crystal  space group  theory  Fermi-level density of states g(E_F) in the presence of SOC [per eV per atom]
Ru6Rh2Sn  P42/mnm  ML-r2SCAN  0.89
tetragonal Ir3Mg4Rh27Zn2  #123  ML-r2SCAN  0.99
cubic Ag7CaPt3  #217  ML-r2SCAN  0.329
cubic Be4PtTi  #216  ML-r2SCAN  0.312